Surrogate-model predictions.

When a-HfO2-SiO2-Ta2O5 (molar ratio 72.2:24.7:3.1) is calculated with ML-r2SCAN+rVV10 (remark: a learned potential made the glass), the modulus of elasticity in tension is 120 GPa.
We ran ML-PBEsol on Ni21Ti3Ge8 in P31m and found that its intrinsic resistivity at 300 K is 103 uOhm cm.
When monoclinic Hf2Te(001) deposited on trigonal HfS2(0001) is calculated with ML-r2SCAN+rVV10 with HSE06 band edges (remark: this method failed a lab check), the Ec − EF at the interface is 0.23 eV.
When MgIr2O4 in Fd-3m is calculated with ML-r2SCAN, the direction-averaged phonon thermal conductivity of the isotopically pure crystal at 300 K from the Boltzmann transport equation with r2SCAN is 38 W/(m K).
We ran ML-r2SCAN on Zr3CSb in Cmcm and found that its shear modulus G is 78 GPa.
We ran ML-r2SCAN+rVV10 on R-3m KLaS2(10-11) on F-43m GaSb(110), fit 4 (remark: this method failed a lab check) and found that its ideal work of separation is 0.43 J/m2.
We ran ML-PBEsol on the (010) surface of YZrGe2 in Cmcm and found that its γ_surf is 1.21 J/m2.
When orthorhombic SnS(100) grown on cubic TbNiSb(100) is calculated with ML-r2SCAN+rVV10 (remark: this method failed a lab check), the ideal work of separation is 1.23 J/m2.
We ran ML-HSE06 on a (210)-oriented surface of CuY2O4 in P42/ncm (from the bulk band edges) and found that its ionization energy is 6.20 eV.
We ran ML-r2SCAN+U on ZnMn2TaCaO8 in P-1 and found that its me* is 1.54 m_e.
When 1L α-In2Se3 (octahedral In down) in contact with Cu(100) is calculated with ML-r2SCAN+rVV10, the Wad (unrelaxed) is 1.58 J/m2.
When cubic BaF2(111) covered by trigonal Pd3P2S8(0001) is calculated with ML-r2SCAN+rVV10 with HSE06 band edges, the VBO (film relative to the substrate) is 1.90 eV.